ML-r2SCAN meta-GGA predicts that Hf₁₈U₆In₃GaSb₈ (space group C2/m) has an absorptive part of the interband relative permittivity at 3 eV of 14.

ML-r²SCAN+rVV10 gives La₃Er₃Ni₂AsSe₃ (space group C2/m) an absorptive part of the interband relative permittivity at 3 eV of 8.